Note: every value here is a machine-learned estimate of the named method's result; none was calculated or measured. Some random noise has been added.

For a system consisting of the Al3Sc(111)-on-SiC(11-20) (4H structure) interface carrying Mn at an areal density of 6.5 nm^-2 (remark: this method failed its lab check), the ML-r2SCAN+rVV10 film-substrate work of separation (including relaxation, with the impurity remaining on the surface where it is more stable) is 3.4 J/m2.
The predicted neutral complex binding energy for ZnTe (F-43m) with the Br-on-Te substitution sitting right next to interstitial Pd, using ML-HSE06, is 0.7 eV.
When the P-on-Si substitution at the plane of contact between Hf5Ge3 and Si(111) (remark: an idealized interface) is treated with ML-r2SCAN, the interface segregation energy (lowest-energy interface site minus semiconductor bulk site) is -0.7 eV.
Going by ML-HSE06, the complex binding energy (sum of the two neutral formation energies minus that of the neutral pair) for C occupying one P site paired with a single Pt interstitial at nearest-neighbour distance in zinc-blende GaP should be about 1.4 eV.
Method: ML-r2SCAN; property: segregation energy (energy change on moving the dopant from inside the semiconductor to its most stable interface site); structure: an interface between Mo and SiGe(001) containing an extra S atom between lattice sites (remark: an idealized interface); value: -3.20 eV.
In this work, the pairwise binding energy for interstitial Au directly beside a single S atom replacing O in In2O3 (remark: all defects neutral) at the ML-HSE06 level is -0.22 eV.
Next is LaAlO3 (R-3c) containing Pd occupying one La site and the Ta-on-La substitution as nearest neighbours, where ML-HSE06 puts the neutral-pair binding energy at 1.9 eV.
The ML-HSE06 prediction for the interstitial trapping energy (energy before capture minus energy after, neutral charge states throughout) of a vacancy decorated with one Ge on adjacent substitutional sites in silicon after capturing an interstitial H atom is 2.4 eV.
We report the ML-HSE06 pairing energy (isolated neutral defects minus neutral pair, positive if bound) for substitutional Cl on the Se site and a single Ta atom replacing Zn on neighbouring sites in zinc-blende ZnSe as 0.1 eV.
ML-r2SCAN bulk-to-interface segregation energy for interstitial Cu at the plane of contact between TiGe2 and SiGe(001) (remark: an idealized interface): -1.7 eV.
[ML-r2SCAN] The interfacial segregation energy (energy at the preferred interface site, taking the semiconductor interior as zero) for one Zr atom in an interstitial position at the buried interface of Rh2Sb-covered Si(001) (remark: an idealized interface) is about -2.43 eV.
Density functional theory with ML-r2SCAN puts the segregation energy (best interface site versus semiconductor bulk, negative values favour pile-up) for the NiGa (CsCl type)/Si(111) heterointerface hosting one Au atom in an interstitial position (remark: an idealized interface) at -2.0 eV.
